| Compound | Space group | System | Theory | Ionisation energy of the defect's deepest level with respect to the closer band edge [eV] |
|---|---|---|---|---|
| Sc2O3 | R-3c | interstitial Cl | ML-r²SCAN, against HSE06's band edges | 2.4 |
| AgMg2YSe4 | Cm | interstitial Si | ML-r²SCAN+rVV10, against HSE06's band edges | 0.8 |
| alpha-GeMg$_2$O$_4$ | - | Ni replacing Ge | ML-r²SCAN, against HSE06's band edges | 2.7 |
| TeZn | P6$_3$mc | interstitial H | ML-r²SCAN, against HSE06's band edges | 1.0 |
| As$_4$S$_4$ | P2$_1$/c | Si replacing As | ML-r²SCAN+rVV10, against HSE06's band edges | 1.0 |
| Cu2HgAl2Te5 | C2221 | interstitial Bi | ML-r²SCAN+rVV10, against HSE06's band edges | 0.6 |
| N3S3F3 | R-3 | P on S's site | ML-r²SCAN+rVV10, against HSE06's band edges | 2.2 |
| ZnAl2Te4 | I-42m | Sn on Te's site | ML-r²SCAN+rVV10, against HSE06's band edges | 1.0 |
| Cu2GeTeS2 | Imm2 | Ti on Cu's site | ML-r²SCAN, against HSE06's band edges | 0.34 |
| GaTe | R3m | interstitial Na | ML-r²SCAN+rVV10, against HSE06's band edges | 0.20 |
| BiNbO$_4$ | Pnna | Sn replacing Nb | ML-r²SCAN, against HSE06's band edges | 0.8 |
| Bi$_2$O$_7$Si$_2$ | C2/m | interstitial F | ML-r²SCAN, against HSE06's band edges | 0.7 |
| antifluorite CMg$_2$ | - | interstitial Ni | ML-r²SCAN, against HSE06's band edges | 0.41 |
| Ag2MgSiTe4 | I-42m | Sb on Te's site | ML-r²SCAN+rVV10, against HSE06's band edges | 0.6 |
| SiN2 | Pa-3 | Mn on Si's site | ML-r²SCAN, against HSE06's band edges | 2.6 |
| Cd$_3$HgS$_4$ | P$\bar{4}$3m | As replacing S | ML-r²SCAN+rVV10, against HSE06's band edges | 0.8 |
| Al$_2$CS | I$\bar{4}$2d | Mg replacing Al | ML-r²SCAN, against HSE06's band edges | 1.0 |
| CaAg2SnS4 | I222 | interstitial Cs | ML-r²SCAN+rVV10, against HSE06's band edges | 0.27 |
| LuO$_4$Ta | P2/c | interstitial S | ML-r²SCAN, against HSE06's band edges | 2.6 |
| SiC | F-43m | interstitial Ag | ML-r²SCAN, against HSE06's band edges | 0.44 |
| O$_6$RhY$_3$ | R$\bar{3}$ | interstitial O | ML-r²SCAN, against HSE06's band edges | 1.3 |
| Ca$_6$HfO$_8$ | Fm$\bar{3}$m | Pd replacing Hf | ML-r²SCAN, against HSE06's band edges | 2.3 |
| Sr5Ga6O14 | Cmc21 | Mn on Ga's site | ML-r²SCAN, against HSE06's band edges | 2.2 |
| Ag$_2$CdGeS$_4$ | Pna2$_1$ | Zn replacing Ge | ML-r²SCAN, against HSE06's band edges | 0.7 |